Estimates for ideal, clean interfaces

P-3m1 HfTe2(0001) on P41212 TeO2(100) by surrogate r2SCAN+rVV10 (remark: this method failed a lab check: work of separation) -> work per unit area to separate the interface into two free surfaces 0.19 J/m²
orthorhombic PrScO₃(001) covered by hexagonal VB₂(101̄1) by surrogate r2SCAN+rVV10 (remark: this method failed a lab check: work of separation) -> work per unit area to separate the interface into two free surfaces 1.7 J/m²
trigonal PtS₂(0001) covered by cubic CoSi(111) by surrogate r2SCAN+rVV10 (remark: this method failed a lab check: work of separation) -> work per unit area to separate the interface into two free surfaces 2.37 J/m²
Zr(0001)/scheelite-structured HfGeO₄(112) interface by surrogate r2SCAN+rVV10 (remark: this method failed a lab check: a work of adhesion's change between two substrates) -> reversible work per unit area to separate the interface into two free surfaces 3.46 J/m²
I4/mcm Cr5B3(112) on P-3m1 PtSe2(0001) by surrogate r2SCAN+rVV10 -> work per unit area to separate the interface into two free surfaces 2.43 J/m²
rhombohedral Ni₃S₂(011̄2) covered by cubic ScPt(110) by surrogate r2SCAN+rVV10 -> work per unit area to separate the interface into two free surfaces 2.71 J/m²
trigonal CaMg₂N₂(0001) covered by L12 VRh₃(110) by surrogate r2SCAN+rVV10 (remark: this method failed a lab check: work of separation) -> work per unit area to separate the interface into two free surfaces 2.36 J/m²
P-62m Pd2Si(0001) on Fm-3m Li2O(111) by surrogate r2SCAN+rVV10 (remark: this method failed a lab check: work of separation) -> work per unit area to separate the interface into two free surfaces 1.02 J/m²
tetragonal TiAl₃(001) covered by orthorhombic PtGe(001) by surrogate r2SCAN+rVV10 -> work per unit area to separate the interface into two free surfaces 2.85 J/m²
orthorhombic RuP₂(010) covered by cubic Pd₃Sn(111) by surrogate r2SCAN+rVV10 (remark: this method failed a lab check: work of separation) -> work per unit area to separate the interface into two free surfaces 2.9 J/m²
cubic NaF(100) covered by rhombohedral YOF(0001) by surrogate r2SCAN+rVV10 -> work per unit area to separate the interface into two free surfaces 0.45 J/m²
Fddd Sc2Se3(001) on F-43m ZnSe(110) by surrogate r2SCAN+rVV10 -> work per unit area to separate the interface into two free surfaces 0.96 J/m²
cubic CdS(111)A covered by anti-ThCr2Si2-type La₂BiO₂(101) by surrogate r2SCAN+rVV10 (remark: this method failed a lab check: work of separation) -> work per unit area to separate the interface into two free surfaces 1.44 J/m²
R-3 BiI3(0001) on P63/mmc GaSe(0001) by surrogate r2SCAN+rVV10 -> work per unit area to separate the interface into two free surfaces 0.2 J/m²
tetragonal InGaP₂(001) [zincblende (100)] covered by cubic NbN(100) by surrogate r2SCAN+rVV10 (remark: this method failed a lab check: work of separation) -> work per unit area to separate the interface into two free surfaces 0.99 J/m²
C54 RuAl₂(001) covered by tetragonal VNi₃(001) by surrogate r2SCAN+rVV10 (remark: this method failed a lab check: work of separation) -> work per unit area to separate the interface into two free surfaces 4.5 J/m²